Estimates, from a fitted model

Each compound, then its ML-estimated Debye characteristic temperature [K]
SnBeP2, 440
Sc3GaP, 460
K3Ta2, 110
Zn2Rb3SbO6, 300
Nd4As2Pb, 210
Pd2TiTe2, 180
CoLuGe2, 280
I4/mmm Fe2CaGe2, 340
Cr0.2Ir0.8, 410
YO3Rh, 470
LaIr3Al2, 350
Bi5ZnSm3, 170
Lu0.8Sc0.2MnGe, 320
CeCuP2, 330
Nb3.64Ge0.36, 300
P4/mnc Ir3Y2C5, 350
FeNdO4, 430
I4/mmm BaCu2As1.84Sb0.16, 240
ZrBNi2, 430
Hf0.7Ta0.3B, 510
TiSbPt, 260
PtPr4Ca, 160
SnRh2Nb, 280
Pm-3m In0.692Ni0.848Au0.1932Te0.2668, 220
AlNaS2, 320
SnAu3, 140
Rh4In13La3, 230
AuNi4Tm, 320
Si5Ni2, 520
Pm-3n AlTa3, 240
Fe6Ge6Se, 390
Si3P2, 500